Estimates, from a fitted model

For each compound: ML-estimated elastic constant c44 [gigapascals]; ML-estimated coefficient of thermal conductivity [W/(m K)]; ML-estimated highest phonon frequency [cm-1]; ML-estimated volume per atom V₀ [Å³ per atom]
HgSi2Se4: 12.9 0.97 508 26.2
Hf3ReO8: 88 4.55 817 11.49
Cs2TeP4: 8.0 1.01 560 34.7
As0.96Sb0.04: 31.4 4.46 256 22.5